Values estimated by a neural network.

W(C) alloy at 550 K | ML-r²SCAN | ΔG_seg (bulk → GB) -2.85 eV
Ti(Sb) alloy at 600 K | ML-r²SCAN | ΔG_seg (bulk → GB) -0.31 eV
Au(Tc) alloy at 800 K | ML-r²SCAN | ΔG_seg (bulk → GB) -0.10 eV
Ir in Al at 850 K | ML-r²SCAN | ΔG_seg (bulk → GB) -0.62 eV
Ru(Pb) alloy at 900 K | ML-r²SCAN | ΔG_seg (bulk → GB) -0.99 eV
Cu(Au) alloy at 800 K | ML-r²SCAN | ΔG_seg (bulk → GB) -0.32 eV
Co(S) alloy at 600 K | ML-r²SCAN | ΔG_seg (bulk → GB) -1.05 eV
Rh(I) alloy at 900 K | ML-r²SCAN | ΔG_seg (bulk → GB) -1.27 eV
Co(N) alloy at 800 K | ML-r²SCAN | ΔG_seg (bulk → GB) -0.59 eV
Al(F) alloy at 650 K | ML-r²SCAN | ΔG_seg (bulk → GB) -0.74 eV
Nb in Al at 650 K | ML-r²SCAN | ΔG_seg (bulk → GB) -0.37 eV
B in Al at 800 K | ML-r²SCAN | ΔG_seg (bulk → GB) -0.77 eV
Al(Nb) alloy at 800 K | ML-r²SCAN | ΔG_seg (bulk → GB) -0.36 eV
Ba in Au at 850 K | ML-r²SCAN | ΔG_seg (bulk → GB) -1.58 eV
Al(O) alloy at 650 K | ML-r²SCAN | ΔG_seg (bulk → GB) -0.31 eV
Cu(Ti) alloy at 800 K | ML-r²SCAN | ΔG_seg (bulk → GB) -0.42 eV
Mo(H) alloy at 750 K | ML-r²SCAN | ΔG_seg (bulk → GB) -0.82 eV
Ti(O) alloy at 650 K | ML-r²SCAN | ΔG_seg (bulk → GB) -0.08 eV
P in Mo at 650 K | ML-r²SCAN | ΔG_seg (bulk → GB) -1.80 eV
Pd(Fe) alloy at 600 K | ML-r²SCAN | ΔG_seg (bulk → GB) -0.08 eV
manganese in hexagonal close-packed cobalt at 600 K | ML-r²SCAN | ΔG_seg (bulk → GB) -0.22 eV
Cu(Cr) alloy at 750 K | ML-r²SCAN | ΔG_seg (bulk → GB) -0.30 eV
Co(I) alloy at 600 K | ML-r²SCAN | ΔG_seg (bulk → GB) -1.27 eV
Ni(Si) alloy at 650 K | ML-r²SCAN | ΔG_seg (bulk → GB) -0.40 eV